According to ML-RPBE, an Al3 Pd1(001) slab (P4/nmm) has a sulfur adsorption energy calculated with the RPBE functional of -1.46 eV.

According to ML-r²SCAN, TiNi/β-Ga2O3 (100) has a specific interface energy γi of -3.18 J m-2.

At the ML model of the study of a defect (r2SCAN+rVV10, against HSE06's band edges) level, the H interstitial in Al2 As4 Cd1 Ge1 (I-4) (remark: further charges may be stable) shows a formation energy of the defect with the Fermi level at mid-gap, under growth conditions that favour it of 1.76 eV.

At the ML-r2SCAN+rVV10 level, AgMg(110) on N-ended TaN(10−12) (tungsten carbide structure) (remark: this method failed a lab check) shows a reversible work per unit area to separate the interface into two free surfaces of 1.71 J m-2.

At the ML-r2SCAN+U level, As1 Cr1 O6 Sn1 (Pm) shows a predicted band gap Eg of 1.66 eV.

According to ML-r²SCAN, Ca6 La2 Ru3 Sr1 (P-1) has a predicted band gap Eg of 0.00 eV.

At the ML-GGA-PBEsol level, the (210) surface of As3AlO (Pm-3m) shows an electron work function of 4.80 eV.

According to ML-r²SCAN, Cu6 Mg1 Zn3 (P2_1/m) has an ωp of 7.90 eV.

At the ML-r2SCAN+rVV10 level, an Au6 Ba12 Bi3 Cs6 P7 W1(101) slab (P4/mmm) shows an ionization potential (IP) of 2.36 eV.

At the ML-HSE level, Br4 Cs4 I8 S1 Se1 (P-1) shows a predicted band gap Eg of 1.96 eV.

At the ML-r2SCAN+rVV10 level, an Ag1 Rh1(10-14) slab (R-3m) shows an electron work function of 4.70 eV.

According to ML-r²SCAN, Ca1 Hf3 O14 Si3 Sn1 (P-6c2) (for T = 300 K) has a phonon thermal conductivity of the isotopically pure crystal of 1.51 W/mK.